Formula, Symmetry, Case, Method, Remark, Result
Mg2HfIn (001), "P4/mmm, #123", -, ML-DFT-r2SCAN, -, WF 3.74 eV
VAu2 on F-terminated diamond(001), -, -, ML-r2SCAN with HSE06 band edges, this method failed a lab check, n-type Schottky barrier 1.39 eV
NiFeInO4, "Imma, #74", -, ML-r2SCAN+U, -, conduction-band effective mass 5.4 mₑ
LaPtV2O6, "P1, #1", -, ML-DFT-HSE06, -, estimated band gap Eg 1.61 eV
Mn2Sn5TeSe7, "I-42d, #122", -, "ML-r2SCAN+rVV10, quasi-harmonic to first order", -, average linear CTE at 300 K (r2SCAN) 12.5 ×10⁻⁶ K⁻¹
amorphous Ga14Ge7Bi6Te73, -, -, an ML model of a learned potential, -, mass density ρm 5.49 g/cm³
HfTe2/ML MoTe2 junction, -, -, ML-r2SCAN+rVV10 with HSE06 band edges, this method failed a lab check, n-type Schottky barrier 1.10 eV
La2AlCu3WN7, Cm, "W and Cu on each other's sites, charge: 0", ML-DFT-r2SCAN, -, swap energy ΔE_swap for two nearby atoms 3.16 eV
Ca2Cu(BO3)2, "C2/m, #12", -, ML-DFT-r2SCAN, -, conduction-band effective mass 9.5 mₑ
Zn(0001)/In2O3(110) (bixbyite structure), -, -, ML-r2SCAN+rVV10 with HSE06 band edges, -, n-type Schottky barrier -0.18 eV
TaCo2Ga on 6H-SiC(000-1), -, -, ML-r2SCAN with HSE06 band edges, this method failed a lab check, n-type Schottky barrier 1.06 eV
CaSiO3, "P2_1/c, #14", F at the O position (FO), ML-r2SCAN with HSE06 band edges, further charges may be stable, acceptor level (−/0) above Ev 5.44 eV
NaBiHgF6, P3, -, ML-DFT-r2SCAN, -, shear elastic modulus 27.1 GPa
B4H2N3O4Cs, "Cm, #8", -, ML-r2SCAN+rVV10, without LO-TO splitting, highest-frequency Γ mode without LO–TO splitting 3214 cm^-1
Ba2LaZr2N5, "I4/mmm, #139", -, ML-DFT-r2SCAN, -, enthalpy of formation -1.50 eV/atom
"LaAlxGa1−xO3 (x = 0.25)/NaSbO3 interface, (001) orientation, at the in-plane lattice constant of BiAl0.25Sc0.75O3", -, -, an ML model of a dielectric-dependent hybrid with spin–orbit coupling, this method failed a lab check, barrier height for electrons going from the first layer to the second layer -3.19 eV
LiSr4Si4N8F, "P4nc, #104", -, ML-DFT-HSE06, -, high-frequency dielectric constant ε∞ 4.10
BaO2(001)/MnSe(100) heterojunction, -, -, ML-r2SCAN+rVV10 with HSE06 band edges, -, barrier height for holes going from the film to the substrate -2.05 eV
TiMnPt2, P4/mmm, (102) surface, ML-DFT-r2SCAN, -, specific surface energy 1.86 J m-2
"AlxGa1−xN (x = 0.5625)/MgxZn1−xO (x = 0.375) interface, (0001) orientation, at the in-plane lattice constant of ZnO", -, -, ML-HSE06 with spin–orbit coupling, this method failed a lab check, barrier height for holes going from the first layer to the second layer 0.04 eV
amorphous Ge54Ca16Te30, -, -, ML-r2SCAN with HSE06's shift, a learned potential made the glass; this method failed a lab check, estimated Tauc optical gap 0.71 eV
Sm3IrO7, Pm, -, ML-r2SCAN+rVV10, -, bulk modulus K 148 GPa
Na6BaI8, "Fm-3m, #225", -, ML-DFT-r2SCAN, -, estimated band gap Eg 4.42 eV
Ba2SrO3, Immm, Tb on Sr's site, ML-DFT-HSE06, further charges may be stable; 4f levels left out, donor level (0/+) above Ev 3.56 eV
"Sr0.5Pb0.5Hf0.75Sn0.25O3/LaGaxSc1−xO3 (x = 0.5) interface, (001) orientation, at the in-plane lattice constant of SrZr0.25Sn0.75O3", -, -, an ML model of a dielectric-dependent hybrid with spin–orbit coupling, this method failed a lab check, barrier height for holes going from the first layer to the second layer 0.64 eV
RbGdP4O12, "P2_1/c, #14", -, ML-DFT-r2SCAN, -, effective mass (holes) 23.1 mₑ
Cd4ZnSe5, "R3m, #160", Se on the Zn site (SeZn), ML-DFT-HSE06, further charges may be stable, acceptor level (−/0) above Ev 1.54 eV
CaHf on amorphous SiO2, -, -, ML-DFT-r2SCAN, a learned potential made the glass, unrelaxed W_sep 2.84 J m-2
Ba3SrAs2O9, P63/mmc, "Ba migration by the vacancy mechanism, charge: 2, path: the easiest", ML-HSE06 on a learned potential's paths, -, migration energy 1.65 eV
Pt(110)/ML BiOBr junction, -, -, ML-r2SCAN+rVV10, -, unrelaxed work of adhesion 0.72 J m-2
Co5Se8 (110), "F-43m, #216", -, ML-DFT-r2SCAN, -, specific surface energy 0.64 J m-2
V2SnC, "Immm, #71", -, ML-DFT-r2SCAN, -, shear elastic modulus 85 GPa